* P4/mbm Mo3B2(100) on P-3m1 Ge2Sb2Te5(0001): ML-r2SCAN+rVV10 with HSE06 band edges (remark: this method failed a lab check) φBn 0.14 eV
* RhSi (100) on a cubic C (110) substrate: ML-r2SCAN+rVV10 with HSE06 band edges (remark: this method failed a lab check) φBn 4.24 eV
* Ru5Si3 (100) on a FeP2 (010) substrate: ML-r2SCAN+rVV10 with HSE06 band edges (remark: this method failed a lab check) φBn 0.34 eV
* MnGa (001) on an Ag2ZnSnS4 (001) substrate: ML-r2SCAN+rVV10 with HSE06 band edges (remark: this method failed a lab check) φBn 0.32 eV
* Mo3Ga (111) on a hexagonal GaN (10-10) substrate: ML-r2SCAN+rVV10 with HSE06 band edges (remark: this method failed a lab check) φBn 1.04 eV
* Ti2AlC (0001) on a Gd2O3 (110) substrate: ML-r2SCAN+rVV10 with HSE06 band edges (remark: this method failed a lab check; 4f levels left out) φBn 0.94 eV
* Cu2GeTe3 (010) on a BaI2 (100) substrate: ML-r2SCAN+rVV10 with HSE06 band edges (remark: this method failed a lab check) φBn 1.81 eV
* HfTe2 (0001) on a Ba2TiSi2O8 (100) substrate: ML-r2SCAN+rVV10 with HSE06 band edges (remark: this method failed a lab check) φBn 2.22 eV
* Au (111) on a Na4OI2 (001) substrate: ML-r2SCAN+rVV10 with HSE06 band edges (remark: this method failed a lab check) φBn 2.29 eV
* YPt3 (110) on a LiO (10-10) substrate: ML-r2SCAN+rVV10 with HSE06 band edges (remark: this method failed a lab check) φBn 1.81 eV
* P63/mmc V2AlC(0001) on P-3m1 MgO2H2(0001): ML-r2SCAN+rVV10 with HSE06 band edges (remark: this method failed a lab check) φBn 3.02 eV
* Rh (100) on a Zn2SnO4 (001) [spinel (100)] substrate: ML-r2SCAN+rVV10 with HSE06 band edges (remark: this method failed a lab check) φBn 0.42 eV